These calculated values have been blurred a little, so none is exact.

Approximate r2SCAN meta-GGA predicts the E$_{m}$ (3D) for diffusion of the $\mathrm{Al_{Zr}}$-$\mathrm{V_{Zr}}$ complex in rock-salt ZrN (remark: The lowest form has the vacancy as far from the guest as the definition allows, so they may repel, and be kept together only by the definition) to be about 4.32 eV.
The approximate HSE06 hybrid DFT value of the barrier to migration in the [0 1 0] direction for As migration by the interstitial mechanism in Al2O3 (C2/m, θ-phase, charge -1) is 0.04 eV.
[approximate r2SCAN meta-GGA] The E$_{m}$ (3D) for $\mathrm{Sn_{i}}$ migration in ordered zinc-blende SiGe (q = +2) (remark: In r2SCAN, at the highest saddle, a mostly empty level lies below the host's valence edge, so the defect may not quite hold this charge there; At the highest saddle the closed shell isn't the lowest electronic state) is about 1.7 eV.
Question: For $\mathrm{Mn_{i}}$ migration in zinc-blende BAs (q = +1, unpaired electrons: 4), what is the E$_{m}$ (3D) in approximate r2SCAN meta-GGA? Answer: about 1.7 eV.
With approximate HSE06 hybrid DFT, the migration energy for two-dimensional diffusion in the (0 0 1) plane for $\mathrm{K_{i}}$ migration in bulk 2H-MoS$_{2}$ (q = +1) (remark: r2SCAN's barrier changed by -0.35 eV from the smaller supercell to the larger, so it may not be converged in the cell's size) is 1.54 eV.
Modelling C migration by the vacancy mechanism in AlN (P63mc, wurtzite, on N's site, paired with a vacancy of N, charge 0) with approximate HSE06 hybrid DFT, one finds that the migration energy for two-dimensional diffusion in the (0 0 1) plane is 4.3 eV.
The entry for $\mathrm{C_{i}}$ migration in bixbyite Sc$_{2}$O$_{3}$ (q = +4) records the approximate r2SCAN meta-GGA E$_{m}$ (3D) as about 1.46 eV.
Approximate HSE06 hybrid DFT predicts the E$_{m}$ (3D) for $\mathrm{Zn_{i}}$ migration in bixbyite Sc$_{2}$O$_{3}$ (q = 0) to be about 0.92 eV.
Applied to $\mathrm{Ta_{i}}$ migration in hexagonal BN (q = +2, unpaired electrons: 3), approximate r2SCAN meta-GGA gives the migration energy for two-dimensional diffusion in the (0 0 1) plane as 1.33 eV.
The entry for $\mathrm{Pd_{i}}$ migration in wurtzite AlN (q = 0) records the approximate r2SCAN meta-GGA migration energy for two-dimensional diffusion in the (0 0 1) plane as 1.33 eV.
Going by approximate r2SCAN meta-GGA, the migration energy for two-dimensional diffusion in the (0 0 1) plane for $\mathrm{Hf_{i}}$ migration in tetragonal SnO (q = +2) (remark: r2SCAN's barrier changed by +0.37 eV from the smaller supercell to the larger, so it may not be converged in the cell's size; In r2SCAN a form with the displaced host atom further from the guest, or the host further rearranged, lies up to 0.5 eV below the lowest compact form) should be about 2.64 eV.
The short answer is that the approximate r2SCAN meta-GGA barrier to migration in the [1 0 0] direction for $\mathrm{Ge_{i}}$ migration in ordered ferroelectric ZrHfO$_{4}$ (q = +4) is about 1.66 eV.
Entry for $\mathrm{Mg_{i}}$ migration in rutile SnO$_{2}$ (q = +2): approximate r2SCAN meta-GGA barrier to migration in the [0 0 1] direction = about 0.1 eV.
Density functional theory with approximate HSE06 hybrid DFT puts the E$_{m}$ (3D) for $\mathrm{Li_{i}}$ migration in bixbyite In$_{2}$O$_{3}$ (q = +1) at 0.86 eV.
Next is $\mathrm{He_{i}}$ migration in bulk 2H-WSe$_{2}$ (q = 0), where approximate r2SCAN meta-GGA puts the migration energy for two-dimensional diffusion in the (0 0 1) plane at 1.28 eV.
Approximate r2SCAN meta-GGA puts the E$_{m}$ (3D) for $\mathrm{F_{i}}$ migration in 3C-SiC (q = -1) (remark: At the lowest form or the saddle a carrier is only weakly bound, and spreads over much of the supercell; At the highest saddle the closed shell isn't the lowest electronic state) at 2.32 eV.
Evaluating the barrier to migration in the [1 0 0] direction for $\mathrm{C_{i}}$ migration in zircon-type HfSiO$_{4}$ (q = -2) with approximate r2SCAN meta-GGA gives 1.26 eV.
The approximate r2SCAN meta-GGA value of the migration energy for two-dimensional diffusion in the (0 0 1) plane for $\mathrm{O_{i}}$ migration in bulk 2H-WSe$_{2}$ (q = 0) is about 1.93 eV.
